# Approximate values from a learned model for materials that may not exist (not calculations)

Task: estimate the ML-r²SCAN+rVV10 result for InBe₂AgSe₄ (#121).
Answer: centroid of the phonon DOS 210 cm-1

Q: What does ML-r²SCAN give for LiDyGe (P$\bar{6}$2m)?
A: The centroid of the phonon DOS is 198 cm-1.

Task: estimate the ML-r²SCAN result for Y$_2$GaN (P6$_3$/mmc).
Answer: centroid of the phonon DOS 203 cm-1

Task: estimate the ML-r²SCAN+rVV10 result for Sr$_2$YAgSe$_4$ (P2/m).
Answer: centroid of the phonon DOS 115 cm-1

Q: What does ML-r²SCAN give for KIOF$_4$ (Pnma)?
A: The centroid of the phonon DOS is 256 cm-1.

Q: What does ML-r²SCAN give for Li7VN4 (P42/nmc)?
A: The centroid of the phonon DOS is 448 cm-1.

Task: estimate the ML-r²SCAN+rVV10 result for Cd4Se3S (Pmn21).
Answer: centroid of the phonon DOS 137 cm-1

Q: What does ML-r²SCAN+U give for BaCoTeO$_6$ (C2)?
A: The centroid of the phonon DOS is 380 cm-1.